Output of a DFT surrogate for real and hypothetical materials (not simulated directly).

Calculations on the orthorhombic Ti<sub>6</sub>PbBi(001) surface (Amm2) with ML-DFT (r2SCAN) yield a workfunction of 3.9 eV.
Calculations on the cubic MgHfIrGa(110) surface (F-43m) with ML-DFT (r2SCAN) yield a surface energy σ of 1.5 J/m2.